Estimates for ideal, clean interfaces

With ML-r2SCAN+rVV10, we obtain for La₂O₂Te (103) [I4/mmm] deposited on Li₂Se (110) [Fm-3m] a separation work of 0.67 J m-2.
Calculations on ScAl₃ (111) [Pm-3m] deposited on Pt₂B (0001) [P6₃/mmc] with ML-r2SCAN+rVV10 yield a separation work of 4.39 J m-2.
With ML-r2SCAN+rVV10, we obtain for Cu₃Au (100) [Pm-3m] deposited on TiH₂ (101) [I4/mmm] a separation work of 2.57 J m-2.
Calculations on LaBO₃ (100) [Pnma] deposited on HfSe₂ (0001) [P-3m1] with ML-r2SCAN+rVV10 yield a separation work of 0.36 J m-2.
Calculations on CuBr (110) [F-43m] deposited on CdF₂ (110) [Fm-3m] with ML-r2SCAN+rVV10 yield a separation work of 0.59 J m-2.
With ML-r2SCAN+rVV10, we obtain for Y₂C₃ (110) [I-43d] deposited on SrZrO₃ (001) [Pnma] (remark: this method failed a lab check: work of separation) a separation work of 1.83 J m-2.
With ML-r2SCAN+rVV10, we obtain for CoSi₂ (111) [Fm-3m] deposited on BaPd (111) [Cmcm] a separation work of 2.03 J m-2.
Calculations on Cr₃C (010) [Pnma] deposited on Bi₂Te₂Se (0001) [R-3m] with ML-r2SCAN+rVV10 (remark: this method failed a lab check: work of separation) yield a separation work of 2.27 J m-2.
Calculations on P42/mnm RuO2(100) on Fm-3m CoSi2(111) with ML-r2SCAN+rVV10 yield a separation work of 2.91 J m-2.
With ML-r2SCAN+rVV10, we obtain for Fm-3m Rh(111) on P4/mmm TiAl(101) a separation work of 5.4 J m-2.
With ML-r2SCAN+rVV10, we obtain for RuSb₂ (110) [Pnnm] deposited on Cu₃TaSe₄ (110) [P-43m] a separation work of 0.79 J m-2.
With ML-r2SCAN+rVV10, we obtain for HfH₂ (101) [I4/mmm] deposited on Y₂C₃ (110) [I-43d] a separation work of 1.72 J m-2.
Calculations on P4/nmm ZrS(001) on Pnma Cr3C(011) with ML-r2SCAN+rVV10 yield a separation work of 2.86 J m-2.
With ML-r2SCAN+rVV10, we obtain for GeAsSe (001) [Pnna] deposited on OsP₂ (010) [Pnnm] a separation work of 0.44 J m-2.
Calculations on Zr (10-11) [P6₃/mmc] deposited on Pt₂Ge (11-21) [P-62m] with ML-r2SCAN+rVV10 yield a separation work of 4.5 J m-2.
Calculations on SrMg₂Sb₂ (0001) [P-3m1] deposited on RbHoSe₂ (0001) [R-3m] with ML-r2SCAN+rVV10 yield a separation work of 0.23 J m-2.